Predictions of a model fitted to DFT for known or invented materials.

Crystal; Space group; Functional; Remark; Predicted least direct gap [eV]
orthorhombic La2GdZrO5N; Cmc21, No. 36; ML-HSE06; -; 3.73
rhombohedral LaYBr2Cl4; R32, No. 155; ML-HSE06; -; 5.59
monoclinic BaDyCl5; C2/c, No. 15; ML-r²SCAN+rVV10; 4f levels left out; 4.61
rhombohedral Cs3K2AgBi2; R-3m, No. 166; ML-r²SCAN+rVV10; -; 1.13
monoclinic Cs2AlIn7BiAs10; Pc, No. 7; ML-HSE06; -; 0.44
triclinic Nb12MoO33; P1, No. 1; ML-r2SCAN; -; 2.62
monoclinic Rb2ScBiTe4; P2/m, No. 10; ML-HSE06; -; 2.00
orthorhombic Cd3Te2S; Cmc21, No. 36; ML-HSE06; -; 1.65
TaMn2Hg6Ge2Se14; C2; ML-HSE06; -; 1.00
triclinic InGeSb5Se6S6; P-1, No. 2; ML-r²SCAN+rVV10; -; 1.41
trigonal NaNbO3 (sodium metaniobate); P-3m1, No. 164; ML-r2SCAN; -; 3.87
CaCoMnF6; P222; ML-r²SCAN+U; -; 3.69